These calculated values have been blurred a little, so none is exact

approximate HSE06 gives a complex of Nb on the Hf site and the O vacancy in monoclinic HfO2 [P21/c] a location of ε(+2/+1) above the valence band edge of 3.38 eV.

approximate HSE06 gives substitutional germanium on the silicon sublattice paired with a carbon vacancy in 4H-SiC an energy of the +1/0 transition above the valence band top of 1.72 eV.

approximate HSE06 gives a complex of a Fe_Ga substitution and a vacant gallium site in wurtzite GaN a 0/-1 level below the conduction band minimum of 1.57 eV.

approximate HSE06 predicts that a complex of fluorine on the oxygen site and yttrium on the germanium site in quartz-type GeO2 has a thermodynamic charge transition level (+1/0) from the valence band of 0.9 eV.